ML-RPBE predicts that a (0001) slab of Ag$_{2}$Rh$_{3}$Si in R-3m has a DFT (RPBE) adsorption energy for N* of 0.86 eV. an ML model of the study of adsorption in HSE06+D4 (starting from r2SCAN's structures) predicts that the (0001) surface of FePd3 in P63/mmc has an E$_{ads}$(O) from HSE06+D4 of 0.84 eV. ML-RPBE predicts that a (10-10) slab of C$_{3}$CeTa$_{4}$ in P6$_{3}$/mmc has a DFT (RPBE) adsorption energy for H* of -0.89 eV. an ML model of the study of adsorption in HSE06+D4 (starting from r2SCAN's structures) gives a (010) slab of In$_{2}$Sc$_{5}$Ti in Amm2 an E$_{ads}$(Cl) from HSE06+D4 of -3.35 eV. ML-RPBE gives a (110) slab of CaCd$_{4}$S$_{16}$Sr$_{3}$Zn$_{8}$ in I-42m a DFT (RPBE) adsorption energy for Cl* of -0.03 eV. ML-RPBE gives a (114) slab of Ag$_{4}$AlZn$_{3}$ in I4/mmm a DFT (RPBE) adsorption energy for C* of 3.81 eV. an ML model of the study of adsorption in HSE06+D4 (starting from r2SCAN's structures) predicts that a (101) slab of Ag$_{21}$S$_{31}$V$_{7}$Y$_{2}$ in P2$_{1}$ has an E$_{ads}$(H) from HSE06+D4 of -0.33 eV. an ML model of the study of adsorption in HSE06 (starting from r2SCAN's structures) gives the (101) surface of ErCoGa in Pnma an energy of nitrogen adsorption with the Heyd–Scuseria–Ernzerhof (HSE06) functional of -1.19 eV. ML-RPBE predicts that a (001) slab of Pt$_{9}$Ti$_{2}$Tm in P4/mmm has a DFT (RPBE) adsorption energy for Cl* of -1.55 eV. ML-RPBE predicts that the (02-21) surface of HoRh2P2 in P-3m1 has a DFT (RPBE) adsorption energy for H* of -0.15 eV. an ML model of the study of adsorption in HSE06+D4 (starting from r2SCAN's structures) predicts that the Ir6Pt2Cu8IBr2(001) surface in P-1, No. 2 has an E$_{ads}$(S) from HSE06+D4 of 0.51 eV. an ML model of the study of adsorption in HSE06 (starting from r2SCAN's structures) predicts that the (30-32) surface of Ba3Sr3Sb4As2 in P-62m has a HSE06 adsorption energy of CO of -0.62 eV. an ML model of the study of adsorption in HSE06 (starting from r2SCAN's structures) gives a (-211) slab of Al$_{3}$CrGa$_{3}$Ge$_{2}$Mn in P-1 a HSE06 adsorption energy of CO of -1.33 eV. ML-RPBE predicts that the (10-12) surface of CoPtSn2 in P-3m1 has a RPBE adsorption energy of CH$_{3}$ of 0.81 eV. an ML model of the study of adsorption in HSE06 (starting from r2SCAN's structures) predicts that a (10-3) slab of GeSi$_{3}$ in C2/m has a HSE06 adsorption energy of CH$_{3}$ of -0.11 eV. ML-RPBE predicts that a (101) slab of Na$_{2}$SiTe$_{3}$ in Imm2 has a DFT (RPBE) adsorption energy for H* of 0.28 eV. ML-r2SCAN predicts that a (110) slab of CaMg$_{3}$ in Fm-3m has a S adsorption energy (r2SCAN) of -2.85 eV. ML-BEEF-vdW, on RPBE's structures predicts that a (11-3) slab of AuRuSb$_{6}$ in C2/m has an E$_{ads}$ of OH (BEEF-vdW) of 0.05 eV. ML-RPBE predicts that a (100) slab of HgMg$_{2}$Se$_{2}$Te in Cmc2$_{1}$ has a DFT (RPBE) adsorption energy for H* of 1.37 eV. ML-RPBE predicts that a (111) slab of CuGa in C2/m has a RPBE adsorption energy of OH of -0.18 eV. ML-RPBE gives the (010) surface of Rh3Mg in Cmcm a DFT (RPBE) adsorption energy for N* of -0.39 eV. an ML model of the study of adsorption in HSE06+D4 (starting from r2SCAN's structures) gives a (010) slab of Cu$_{2}$GeSnTe$_{4}$ in P1 an E$_{ads}$(F) from HSE06+D4 of 0.09 eV. ML-RPBE predicts that a (01-13) slab of CNSiTi$_{3}$ in P-3m1 has a DFT (RPBE) adsorption energy for N* of -1.34 eV. ML-RPBE gives the (0001) surface of Rb4Ce7PrSe12 in P63/mmc a DFT (RPBE) adsorption energy for H* of 0.00 eV. an ML model of the study of adsorption in HSE06+D4 (starting from r2SCAN's structures) predicts that a (0001) slab of Al$_{3}$BNb$_{5}$ in P6$_{3}$/mcm has an E$_{ads}$(H) from HSE06+D4 of -1.26 eV. ML-r2SCAN predicts that a (110) slab of GaGeRe in I4mm has an O adsorption energy (r2SCAN) of -0.42 eV. ML-r2SCAN predicts that a (150) slab of La$_{2}$Pt$_{2}$Si in Immm has an adsorption energy of H$_{2}$O calculated with the r²SCAN functional of -0.77 eV. ML-r2SCAN gives the (001) surface of AlRu2Si2 in I4/mmm a F adsorption energy (r2SCAN) of -1.73 eV. an ML model of the study of adsorption in HSE06 (starting from r2SCAN's structures) gives the (112) surface of Ni2CuGa in I4/mmm an energy of hydrogen adsorption with the Heyd–Scuseria–Ernzerhof (HSE06) functional of -0.77 eV. an ML model of the study of adsorption in HSE06+D4 (starting from r2SCAN's structures) gives a (107) slab of Ba$_{4}$Mg$_{3}$ in I4/mmm an adsorption energy E$_{ads}$ of CO calculated using HSE06 with the D4 dispersion correction of -1.46 eV. ML-RPBE gives a (110) slab of Au$_{2}$Rh$_{3}$Tl in P4/mmm a RPBE adsorption energy of CO of -1.83 eV. an ML model of the study of adsorption in HSE06+D4 (starting from r2SCAN's structures) predicts that a (001) slab of O$_{2}$Y$_{5}$ in C2/c has an E$_{ads}$(H) from HSE06+D4 of -1.35 eV.